{"formula": "Pnma Sb2Se3(100) on R-3m CsICl2(12-32)", "xc": "ML-r²SCAN+rVV10 with HSE06 band edges", "valence band offset of Sb₂Se₃ with respect to CsICl₂ [eV]": 1.2}
{"formula": "P63/mmc TlInS2(0001) on P63/mmc MoSe2(0001)", "xc": "ML-r²SCAN+rVV10 with HSE06 band edges", "valence band offset of TlInS₂ with respect to MoSe₂ [eV]": 0.9}
{"formula": "Fm3̄m KF (100) on a Cmme Pb₂OClF (001) substrate, fit 2", "xc": "ML-r²SCAN+rVV10 with HSE06 band edges", "valence band offset of KF with respect to Pb₂OClF [eV]": -1.5}
{"formula": "F4̄3m BN (110) on a Pm3̄m BaZrO₃ (100) substrate", "xc": "ML-r²SCAN+rVV10 with HSE06 band edges", "valence band offset of BN with respect to BaZrO₃ [eV]": 0.5}
{"formula": "P63mc CdS(11-20) on F-43m BeS(111)B", "xc": "ML-r²SCAN+rVV10 with HSE06 band edges", "valence band offset of CdS with respect to BeS [eV]": 0.0}
{"formula": "P-3m1 BaMg2Sb2(10-11) on I-42d CuInS2(110)", "xc": "ML-r²SCAN+rVV10 with HSE06 band edges", "valence band offset of BaMg₂Sb₂ with respect to CuInS₂ [eV]": 0.6}
{"formula": "P4/nmm BaHCl (001) on a P4̄2₁m BaS₃ (001) substrate", "xc": "ML-r²SCAN+rVV10 with HSE06 band edges", "valence band offset of BaHCl with respect to BaS₃ [eV]": 0.1}
{"formula": "P2₁/m ZrS₃ (001) on a Fd3̄m Si (111) substrate, fit 2", "xc": "ML-r²SCAN+rVV10 with HSE06 band edges", "valence band offset of ZrS₃ with respect to Si [eV]": -0.8}
{"formula": "Imma Ca3GeO(121) on Pa-3 PtP2(110)", "xc": "ML-r²SCAN+rVV10 with HSE06 band edges", "valence band offset of Ca₃GeO with respect to PtP₂ [eV]": 1.0}
{"formula": "Fm-3m NaBr(100) on P4mm BaTiO3(110)", "xc": "ML-r²SCAN+rVV10 with HSE06 band edges", "valence band offset of NaBr with respect to BaTiO₃ [eV]": 0.2}
{"formula": "Pmmm KAuO₂ (011) on an I4̄2m Ag₂ZnSnS₄ (110) substrate", "xc": "ML-r²SCAN+rVV10 with HSE06 band edges", "valence band offset of KAuO₂ with respect to Ag₂ZnSnS₄ [eV]": -0.9}
{"formula": "Fm3̄m NaBr (110) on a F4̄3m CdSe (110) substrate, fit 3", "xc": "ML-r²SCAN+rVV10 with HSE06 band edges", "valence band offset of NaBr with respect to CdSe [eV]": -1.7}
{"formula": "P3̄m1 SrZn₂As₂ (101̄1) on a P2₁/c SrNb₂O₆ (010) substrate", "xc": "ML-r²SCAN+rVV10 with HSE06 band edges", "valence band offset of SrZn₂As₂ with respect to SrNb₂O₆ [eV]": 4.2}
{"formula": "Pnma SrHfO3(010) on Pnma Sb2Se3(100)", "xc": "ML-r²SCAN+rVV10 with HSE06 band edges", "valence band offset of SrHfO₃ with respect to Sb₂Se₃ [eV]": -1.7}
{"formula": "R3̄m Th₃N₄ (0001) on an Imma Zn₂SnO₄ (010) [spinel (110)] substrate", "xc": "ML-r²SCAN+rVV10 with HSE06 band edges", "valence band offset of Th₃N₄ with respect to Zn₂SnO₄ [eV]": 1.9}
{"formula": "P2₁/m TiS₃ (001) on a Pnma BiF₃ (010) substrate", "xc": "ML-r²SCAN+rVV10 with HSE06 band edges", "valence band offset of TiS₃ with respect to BiF₃ [eV]": 3.4}
{"formula": "R-3 MgTiO3(01-12) on P-3m1 MgBe2N2(0001)", "xc": "ML-r²SCAN+rVV10 with HSE06 band edges", "valence band offset of MgTiO₃ with respect to MgBe₂N₂ [eV]": -2.5}
{"formula": "P3̄m1 MgAl₂C₂ (0001) on a Pna2₁ MgSiN₂ (120) substrate", "xc": "ML-r²SCAN+rVV10 with HSE06 band edges", "valence band offset of MgAl₂C₂ with respect to MgSiN₂ [eV]": 2.1}
{"formula": "Fm3̄m BaF₂ (110) on a F4̄3m TiNiSn (110) substrate, fit 3", "xc": "ML-r²SCAN+rVV10 with HSE06 band edges", "valence band offset of BaF₂ with respect to TiNiSn [eV]": -6.1}
{"formula": "Fm3̄m BaSe (100) on a P6₃mc AlN (112̄0) substrate", "xc": "ML-r²SCAN+rVV10 with HSE06 band edges", "valence band offset of BaSe with respect to AlN [eV]": 1.0}
{"formula": "P3̄1m SrSb₂O₆ (112̄0) on a P3̄m1 Tm₂O₂S (0001) substrate, fit 3", "xc": "ML-r²SCAN+rVV10 with HSE06 band edges", "remark": "4f levels left out", "valence band offset of SrSb₂O₆ with respect to Tm₂O₂S [eV]": -2.3}
{"formula": "P4̄2m AgIn₅Se₈ (001) on an I4̄2d CuInTe₂ (103) substrate", "xc": "ML-r²SCAN+rVV10 with HSE06 band edges", "valence band offset of AgIn₅Se₈ with respect to CuInTe₂ [eV]": -0.9}
{"formula": "Fm3̄m ZrO₂ (111) on a Pa3̄ MgSe₂ (100) substrate", "xc": "ML-r²SCAN+rVV10 with HSE06 band edges", "valence band offset of ZrO₂ with respect to MgSe₂ [eV]": -2.5}
{"formula": "P4̄m2 InGaAs₂ (100) [zincblende (110)] on a Pnma SnS (100) substrate", "xc": "ML-r²SCAN+rVV10 with HSE06 band edges", "valence band offset of InGaAs₂ with respect to SnS [eV]": 0.1}
{"formula": "R-3c Al2O3(01-12) on Fm-3m CaF2(110)", "xc": "ML-r²SCAN+rVV10 with HSE06 band edges", "valence band offset of Al₂O₃ with respect to CaF₂ [eV]": 2.6}
{"formula": "P-3m1 MgBr2(0001) on P21/c TaON(100)", "xc": "ML-r²SCAN+rVV10 with HSE06 band edges", "valence band offset of MgBr₂ with respect to TaON [eV]": -0.2}
{"formula": "R3̄m Sb₂Te₂Se (0001) on a R3̄ BaSnF₆ (011̄2) substrate", "xc": "ML-r²SCAN+rVV10 with HSE06 band edges", "valence band offset of Sb₂Te₂Se with respect to BaSnF₆ [eV]": 6.1}
{"formula": "Pnnm In₄Se₃ (010) on a P6₃/mmc MoTe₂ (0001) substrate", "xc": "ML-r²SCAN+rVV10 with HSE06 band edges", "valence band offset of In₄Se₃ with respect to MoTe₂ [eV]": 0.5}
{"formula": "Cmcm YBO₃ (100) on a R3̄ CaPdF₆ (011̄2) substrate", "xc": "ML-r²SCAN+rVV10 with HSE06 band edges", "valence band offset of YBO₃ with respect to CaPdF₆ [eV]": 1.9}
{"formula": "Fm3̄m SrSe (100) on a P4₁2₁2 SiO₂ (001) substrate", "xc": "ML-r²SCAN+rVV10 with HSE06 band edges", "valence band offset of SrSe with respect to SiO₂ [eV]": 3.2}
{"formula": "P3̄1m BaSb₂O₆ (101̄2) on an I4₁/amd NbBO₄ (110) substrate", "xc": "ML-r²SCAN+rVV10 with HSE06 band edges", "valence band offset of BaSb₂O₆ with respect to NbBO₄ [eV]": -0.6}
{"formula": "Fm3̄m BaS (100) on a P4₂/nmc HfO₂ (100) substrate", "xc": "ML-r²SCAN+rVV10 with HSE06 band edges", "valence band offset of BaS with respect to HfO₂ [eV]": 1.7}